According to ML-r²SCAN with HSE06 band edges, Ti3Pd5 on InAs(110) (remark: this method failed a lab check) has an electron barrier height of -0.45 eV.
At the ML-r²SCAN with HSE06 band edges level, ZrW2 on an InGaP2(001) substrate (remark: this method failed a lab check) shows an electron barrier height of 0.67 eV.
According to ML-r²SCAN with HSE06 band edges, vanadium diboride on a silicon(110) substrate (remark: this method failed a lab check) has an electron barrier height of 0.50 eV.
According to ML-r²SCAN with HSE06 band edges, Lu3Si5 on a 3C-SiC(100) substrate (remark: this method failed a lab check) has an electron barrier height of 0.17 eV.
According to ML-r²SCAN with HSE06 band edges, Zr2Ag on a gallium antimonide (110) substrate (remark: this method failed a lab check) has an electron barrier height of 0.29 eV.
At the ML-r²SCAN with HSE06 band edges level, Fe3Ge on a cadmium telluride (001) substrate (remark: this method failed a lab check) shows an electron barrier height of 0.45 eV.
At the ML-r²SCAN with HSE06 band edges level, MoAl5 on a cadmium sulfide (000-1) substrate (remark: this method failed a lab check) shows an electron barrier height of 0.06 eV.
At the ML-r²SCAN with HSE06 band edges level, Ag3Sb on a silicon(111) substrate (remark: this method failed a lab check) shows an electron barrier height of 0.69 eV.
According to ML-r²SCAN with HSE06 band edges, YGa6 on a 4H-SiC(0001) substrate (remark: this method failed a lab check) has an electron barrier height of 1.16 eV.
At the ML-r²SCAN with HSE06 band edges level, Nb5Te4 on a silicon(100) substrate (remark: this method failed a lab check) shows an electron barrier height of 0.44 eV.
At the ML-r²SCAN with HSE06 band edges level, Hf5Si3 on O-terminated diamond(001) (remark: this method failed a lab check) shows an electron barrier height of 2.95 eV.
At the ML-r²SCAN with HSE06 band edges level, TiZn2 on AlGaSb2(001) (remark: this method failed a lab check) shows an electron barrier height of 0.48 eV.
At the ML-r²SCAN with HSE06 band edges level, LaTe on SiGe(110) (remark: this method failed a lab check) shows an electron barrier height of 0.77 eV.
According to ML-r²SCAN with HSE06 band edges, VNi2Ga on an AlGaN2(0001) substrate (remark: this method failed a lab check) has an electron barrier height of 1.50 eV.
At the ML-r²SCAN with HSE06 band edges level, niobium monoboride on a c-BN(110) substrate (remark: this method failed a lab check) shows an electron barrier height of 3.10 eV.
At the ML-r²SCAN with HSE06 band edges level, ScNi5 on a silicon(110) substrate (remark: this method failed a lab check) shows an electron barrier height of 0.48 eV.